| Crystal | Symmetry | Theory | Formation energy [eV per atom] |
|---|---|---|---|
| Mo₃O₇Cl₄ | P2₁/c, No. 14 | ML-r²SCAN+rVV10 | -1.76 |